# Machine-learning estimates for materials that may not exist

crystal; space group; case; functional; remark; result
Pd2Ga on GaAs(001); -; -; ML-r²SCAN; -; γ_int 0.94 J/m²
monoclinic Ba2SiTe4(100) surface; P21, No. 4; -; ML-r2SCAN+rVV10; -; surface energy γ 0.35 J/m²
a-BHfAlOx (B:Hf:Al = 50:35:15); -; -; ML-r2SCAN+rVV10; a learned potential made the glass; mass density ρm 5.21 g/cc
a-Si-Ta-Y-O-N (cation ratio Si:Ta:Y = 74:19:7, N/(N+O) = 0.28); -; -; an ML model of a learned potential; -; ρ_mass 3.81 g/cc
TiAl3-type NbGa3(112)/cubic RuAl(110); -; -; ML-r2SCAN+rVV10; this method failed a lab check; ideal work of separation (W_sep) 3.97 J/m²
Cu2NSn; P63/mmc; (11-20) surface; ML-r²SCAN; -; workfunction 4.52 eV
orthorhombic H3Ge; Cmcm, No. 63; -; ML-r²SCAN; -; predicted band gap Eg 3.23 eV
tetragonal dicobalt germanide; I4/mmm, No. 139; -; ML-r²SCAN; -; E_form 0.08 eV/atom
monoclinic Tl2Ge2Se5; C2/c, No. 15; -; ML-r2SCAN+rVV10; -; predicted band gap Eg 1.61 eV
monoclinic Y2CoNi; P21/m, No. 11; paired Co-on-Ni and Ni-on-Co antisites, charge: 0; ML-r²SCAN; -; antisite pair formation energy (nearby sites) 0.05 eV
VS2/ML SnSe2 contact; -; -; ML-r2SCAN+rVV10 with HSE06 band edges; this method failed a lab check; barrier height ΦBn 0.50 eV
a-Sn–W–O (92 at.% Sn, 5 at.% W and 3 at.% O, 2.475 g/cm3); -; -; ML-r²SCAN; a learned potential made the glass; static relative permittivity 23.5